Within ML-r2SCAN with HSE06's shift, amorphous Hf₀.₄₂Y₀.₃₉Te₀.₁₉Ox (remark: a learned potential made the glass; this method failed a lab check) is found to have an estimated Tauc gap of 4.22 eV. Within ML-r2SCAN with HSE06's shift, amorphous La60P20Y20 oxide (remark: a learned potential made the glass; this method failed a lab check) is found to have an estimated Tauc gap of 5.47 eV. Within ML-r2SCAN with HSE06's shift, amorphous Al64Si30B6 oxide (remark: a learned potential made the glass; this method failed a lab check) is found to have an estimated Tauc gap of 6.08 eV. amorphous Mg₀.₅₅Nb₀.₄₅Ox was studied in ML-r2SCAN with HSE06's shift (remark: a learned potential made the glass; this method failed a lab check), where its estimated Tauc gap equals 4.43 eV. Within ML-r2SCAN with HSE06's shift, amorphous silicon aluminum yttrium oxynitride (Si₀.₆₈Al₀.₂₁Y₀.₁₁O₀.₅₆₆N₀.₈₄₉) (remark: a learned potential made the glass; this method failed a lab check) is found to have an estimated Tauc gap of 4.67 eV. amorphous Si78Fe22 oxide was studied in ML-r2SCAN with HSE06's shift (remark: a learned potential made the glass; this method failed a lab check), where its estimated Tauc gap equals 5.00 eV. amorphous Al91As9 oxide was studied in ML-r2SCAN with HSE06's shift (remark: a learned potential made the glass; this method failed a lab check), where its estimated Tauc gap equals 5.01 eV. amorphous Se₀.₈₃Sn₀.₀₇In₀.₀₇Ge₀.₀₃ was studied in ML-r2SCAN with HSE06's shift (remark: a learned potential made the glass; this method failed a lab check), where its estimated Tauc gap equals 1.28 eV. amorphous Ta₀.₃₆Zr₀.₃Ti₀.₂₄Hf₀.₁Ox was studied in ML-r2SCAN with HSE06's shift (remark: a learned potential made the glass; this method failed a lab check), where its estimated Tauc gap equals 4.41 eV. amorphous zirconium oxynitride (ZrO₁.₂₈₆N₀.₄₇₆) was studied in ML-r2SCAN with HSE06's shift (remark: a learned potential made the glass; this method failed a lab check), where its estimated Tauc gap equals 3.40 eV. amorphous hafnium zirconium aluminum oxynitride (Hf₀.₇₄Zr₀.₂Al₀.₀₆O₀.₉₀₄N₀.₇₁) was studied in ML-r2SCAN with HSE06's shift (remark: a learned potential made the glass; this method failed a lab check), where its estimated Tauc gap equals 3.28 eV. Within ML-r2SCAN with HSE06's shift, amorphous Si₀.₇₆P₀.₁₆K₀.₀₈Ox (remark: a learned potential made the glass; this method failed a lab check) is found to have an estimated Tauc gap of 7.51 eV. Within ML-r2SCAN with HSE06's shift, amorphous As₀.₇₃Te₀.₁₈Ge₀.₀₉ (remark: a learned potential made the glass; this method failed a lab check) is found to have an estimated Tauc gap of 0.68 eV. Within ML-r2SCAN with HSE06's shift, amorphous La5Si56Te39 (remark: a learned potential made the glass; this method failed a lab check) is found to have an estimated Tauc gap of 1.05 eV. amorphous Te₀.₄₁Si₀.₃₉Se₀.₂ was studied in ML-r2SCAN with HSE06's shift (remark: a learned potential made the glass; this method failed a lab check), where its estimated Tauc gap equals 1.50 eV. Within ML-r2SCAN with HSE06's shift, amorphous Se₀.₆₆S₀.₂Ge₀.₁₄ (remark: a learned potential made the glass; this method failed a lab check) is found to have an estimated Tauc gap of 1.77 eV.